The following values are all machine-learning estimates of the named functional's results, rather than calculations or measurements. Some random noise has been added.

Evaluating the binding energy (positive if they attract) (between neutral defects) for silicon on the gallium site complexed with nickel on the gallium site in GaSb (gallium antimonide) with ML-predicted HSE06 gives about 0.40 eV.
The ML-predicted r2SCAN+rVV10 prediction for the relaxed separation energy per unit area of Al$_{2}$O$_{3}$(100) (β-gallia structure) covered first with 2.0 atoms/nm² of chlorine and then with Sb(0001) (remark: this method failed a lab check: a work of adhesion's change between two substrates) is 0.30 J/m^2.
The trapping energy (energy released when the neutral cluster binds one more neutral interstitial) that ML-predicted HSE06 assigns to carbon at an interstitial site bound to a complex of one vacancy and three In on adjoining lattice sites in Ge is 4.1 eV.
The ML-predicted HSE06 prediction for the binding energy (neutral pair relative to its separate neutral parts, positive if bound) of a defect pair in ML WSe$_{2}$ with a single hafnium atom replacing W next to aluminum on the W sublattice is 0.7 eV.
According to ML-predicted r2SCAN, the segregation energy (energy change on moving the dopant from inside the semiconductor to its most stable interface site) for a substitutional phosphorus atom at the interface of Ge(001) with an overlayer of a-PrYO$_{3}$ (remark: an idealized interface; a learned potential made the glass) equals -0.7 eV.
The entry for ML MoTe$_{2}$ with substitutional hafnium on the Te site sitting right next to calcium substituting for Te records the ML-predicted HSE06 binding energy (cost of moving the two defects far apart, all species neutral) as about 0.6 eV.
What does ML-predicted r2SCAN+rVV10 give for the relaxed adhesion energy (work per area to split the interface, minimized over which surface keeps the impurity) of the W(110)/N-terminated TaN(11$\bar{2}$1) (ε-TaN structure) junction incorporating 5.0e14 boron atoms per square centimetre (remark: this method has passed no lab check, and failed one on pairs that react)? 4.0 J/m^2.
ML-predicted HSE06 predicts the interstitial-to-cluster binding energy for a vacancy with three Zn on neighbouring lattice sites in α-germanium after capturing interstitial silver (remark: all defects neutral) to be 3.0 eV.
For a Cd atom occupying an Al lattice site neighboring a Br atom occupying an As lattice site in AlAs, we find the ML-predicted HSE06 complex binding energy (neutral defects, > 0 is attractive) to be 2.5 eV.
Based on ML-predicted r2SCAN, the segregation energy for interstitial hydrogen where Au meets Ge(110) (remark: an idealized interface) is estimated at -0.5 eV.
For substitutional indium at the junction of a-Ho$_{0.7}$Si$_{0.3}$O$_{1.41}$N$_{0.16}$ and Ge(001) (remark: an idealized interface; a learned potential made the glass), the interfacial dopant segregation energy expected from ML-predicted r2SCAN is about -0.2 eV.
For a system consisting of a single hafnium adatom and the selenium-on-S substitution side by side in ML WS$_{2}$, the ML-predicted HSE06 binding energy (energy released when two neutral defects form a neutral pair) is -0.5 eV.
For an interstitial copper atom at the interface between a-Ta$_{0.9}$Nb$_{0.1}$O$_{2.5}$ and Si(001) (remark: an idealized interface; a learned potential made the glass), ML-predicted r2SCAN gives the interface segregation energy (referenced to the dopant inside the semiconductor, negative if the best interface site attracts it) as about -0.32 eV.
